ML estimates for materials that may not exist:

ML-r2SCAN gives La3AuSiSe7 (P63) a double refraction of 0.065.
ML-HSE06 gives Cl₆CrLi₃ (P3̄1c) a double refraction of 0.024.
ML-HSE06 gives B₂S₄Sr (I4/m) a double refraction of 0.171.
ML-HSE06 predicts that Ba₂Ca₄O₂S₂SeTe (P2₁) has a double refraction of 0.051.
ML-r2SCAN predicts that Ba2HfSnO6 (Fm-3m) has a double refraction of 0.000.
ML-r2SCAN predicts that Bi₂CaO₆Ti (R3) has a double refraction of 0.118.
ML-r2SCAN predicts that Bi₄La₂O₁₆TaY₃ (P1) has a double refraction of 0.066.
ML-HSE06+D3, of the electrons alone, at long wavelengths predicts that Sb4O2TeSeS2 (Cm) has a double refraction of 0.830.
ML-r2SCAN, of the electrons alone, at long wavelengths predicts that Li₃NaRh₄Se₈ (P3̄1m) has a double refraction of 1.088.
ML-r2SCAN predicts that apatite-type O₂₄P₆SSr₁₀ has a double refraction of 0.007.
ML-r2SCAN+U and HSE06 gives HfMo₃Ni₂₀O₂₈ (P4̄m2) a double refraction of 0.024.
ML-r2SCAN, of the electrons alone, at long wavelengths predicts that LiLuF4 (P3) has a double refraction of 0.019.
ML-r2SCAN gives NbO₅Sb (Pna2₁) a double refraction of 0.115.
ML-r2SCAN and r2SCAN+rVV10 gives BrF₃O (P2₁2₁2₁) a double refraction of 0.126.
ML-HSE06 predicts that H₁₀Mg₂Ra₃ (Pnma) has a double refraction of 0.023.
ML-HSE06 gives As₂O₁₃Zr₄ (C2) a double refraction of 0.074.